Estimates, from a fitted model

Columns: ML-estimated average atomic volume [Å³]; ML-estimated thermal conductivity κ [W/(m K)]; ML-estimated formation enthalpy [eV per atom]; ML-estimated Debye temperature [kelvin]; ML-estimated bulk modulus [GPa]
Sb2C2S | 22.5 3.3 0.40 170 17.0
HoH2C4S3 | 16.28 2.3 -0.36 246 22.5
PrCdAsO | 20.2 2.7 -1.89 281 81
CaZnAsO4Cl [C2/c] | 14.72 2.2 -2.16 363 65
Tl2LiVCl6 | 24.7 0.61 -1.51 167 23.1
C13H10NO2Se2 [C2/c] | 11.47 2.8 -0.03 244 11.5
TbLiSb2 | 23.8 16 -0.93 237 57
InCoPt2 | 15.19 34 -0.33 246 191